Estimated by a model fitted to DFT

| Formula | Theory | Work of separation per unit area [J/m^2] |
|---|---|---|
| Pmc21 AlInN2(100) [wurtzite (11-20)] on Pnma CaZrO3(001) | ML-r²SCAN+rVV10 | 2.26 |